# Surrogate-model predictions for real and hypothetical materials

Within ML-r2SCAN, Y<sub>2</sub>Mo<sub>3</sub>N<sub>6</sub> (#189) is found to have a predicted E<sub>gap</sub> of 0.00 eV.
Within an ML model of a dielectric-dependent hybrid+SOC, PbSn0.75Ti0.25O3/PbZr0.5Ti0.5O3 on LaScO3(001) (remark: this method failed a lab check) is found to have a conduction band offset of PbZr<sub>0.5</sub>Ti<sub>0.5</sub>O<sub>3</sub> with respect to PbSn<sub>0.75</sub>Ti<sub>0.25</sub>O<sub>3</sub> of 0.12 eV.
melt-quenched amorphous La<sub>18.8</sub>Al<sub>9.4</sub>Si<sub>6.8</sub>Ta<sub>2.6</sub>O<sub>62.4</sub> was studied in ML-r2SCAN (remark: a learned potential made the glass), where its form. energy equals -3.43 eV atom⁻¹.
Within ML-r2SCAN, a neutral copper monovacancy in BaYCu<sub>2</sub>Ge<sub>2</sub> (#82) (copper chemical potential at its upper limit) is found to have a formation energy E<sub>f</sub> of 0.70 eV.
Within ML-r2SCAN+rVV10, C<sub>4</sub>H<sub>6</sub>FKN<sub>2</sub>O<sub>6</sub>S (#2) is found to have an effective mass of electrons of 13.1 m_e.
Within ML-r2SCAN+rVV10, Al<sub>5</sub>InTe<sub>2</sub>Se<sub>4</sub> (#1) is found to have an effective mass (holes) of 1.16 m_e.
Within ML-r2SCAN, Co<sub>3</sub>Mo/a-HfO<sub>2</sub> (remark: a learned potential made the glass; this method failed a lab check) is found to have an eWF of 4.20 eV.
Strontium vacancy hopping in Sr<sub>4</sub>Ca<sub>2</sub>Co<sub>18</sub>Si<sub>9</sub> (#69) (path: the easiest) was studied in ML-r2SCAN on a learned potential's paths, where its migration barrier equals 0.89 eV.
Within ML-r2SCAN+rVV10, melt-quenched amorphous Hf<sub>20.2</sub>Nb<sub>9.6</sub>Y<sub>2.2</sub>O<sub>67.9</sub> (remark: a learned potential made the glass) is found to have a gravimetric density of 7.59 g/cm^3.
A substitutional chlorine impurity at the oxygen site in Ag<sub>10</sub>Si<sub>4</sub>O<sub>13</sub> (#2) was studied in ML-DD-RSH-CAM (remark: further charges may be stable), where its (0/+1) CTL above the VBM equals 2.32 eV.
the Sr<sub>2</sub>SiS<sub>4</sub>(100) surface (#11) was studied in ML-r2SCAN+rVV10, where its ionization energy equals 5.02 eV.
Ba<sub>5</sub>YZn<sub>4</sub>Pt<sub>3</sub>Au<sub>2</sub> (#164) was studied in ML-r2SCAN, where its predicted E<sub>gap</sub> equals 0.00 eV.